These calculated values have been blurred a little, so none is exact

θ-Al2O3, Ga on Al's site next to a vacancy of Al by approximate HSE06 → transition level for +1/0 relative to the VBM 0.21 eV
monoclinic HfO2 (space group P21/c), F on O's site next to a vacancy of O by approximate HSE06 → thermodynamic +2/+1 level above the valence band 4.01 eV
4H-SiC, S_C substitution next to substitutional Si on the C sublattice by approximate HSE06 → transition level above valence band (+2/+1) 2.25 eV
α-GaN, V_N defect and Fe substituting for Ga on neighbouring sites by approximate HSE06 → thermodynamic +2/+1 level above the valence band 0.82 eV